Mn3Ni24Ge4As (No. 221), (100) facet by ML-r2SCAN meta-GGA => E_surf 2.13 J/m2